Neural-network predictions (not simulated directly)

## Rb$_4$Be$_3$ZnCl$_{12}$ (space group P6$_1$22)
ML-r2SCAN+rVV10 and r2SCAN results
electron polaron binding: 100 meV